Estimates, from a fitted model

ML-estimated static dielectric constant
Ga1.9Sn0.1O3.026 | 12.1
Te0.06S0.94 | 7.3
Ba3MgO4 | 20.8
NdZrTaO6 (Pnma, No. 62) | 34.1
PbTi0.31Hf0.69O3 | 177
LiNO2 | 5.8
YErOF4 | 10.8
CaFeGaW3O13 | 17.1
FeAlF6 | 6.5
Ca4YCr3O10 (Cm, No. 8) | 14.4
lithium magnesium germanate | 6.6
NaSc2SbO6 | 14.7
TbTiNbO6 | 28.3
NaZnTaO4 | 14.0
NdAgMoWO8 | 13.7
P-1 La2W4O15 | 10.9